Machine-learned estimates follow: all values approximate what the named method would give, and none is a calculation or measurement. Some random noise has been added.

If estimated HSE06 is used for the 1NN complex of one S atom in place of a host Si atom with one Au atom in an interstitial position in SiGe, ordered as zinc blende (the real alloy is random), the resulting complex binding energy (sum of the two neutral formation energies minus that of the neutral pair) is 1.45 eV.
In this work, the neutral-state binding energy for a complex of interstitial C and Ga on a host lattice site at nearest-neighbour separation in germanium at the estimated HSE06 level is 1.45 eV.
In estimated HSE06, the overall binding energy associated with the vacancy-dopant cluster SnMg3V in Si (remark: all defects neutral) is about 5.9 eV.
Estimated HSE06 predicts the pair binding strength (energy by which the neutral pair lies below its separate neutral constituents) for a single Ag interstitial with an extra Pd atom between lattice sites as its nearest neighbour in Si to be 0.84 eV.
System: a complex of vanadium substituting for Ge and a single F atom replacing Ge at nearest-neighbour separation in Ge; functional: estimated HSE06; neutral-pair binding energy (positive when the pair is more stable than its separate neutral parts): about 2.06 eV.
Next is a vacancy left by a missing Si atom and Re substituting for Si in adjacent positions in the SiGe, ordered as zinc blende (the real alloy is random) lattice, where estimated HSE06 puts the binding energy (drop in energy from two distant neutral defects to one neutral pair) at 0.3 eV.
For reference, the estimated HSE06 interstitial detachment energy (cost of moving the added interstitial far from the cluster, all species neutral) for the N interstitial bound to a vacancy with four Ge on neighbouring lattice sites in Si (Fd-3m) is 3.2 eV.
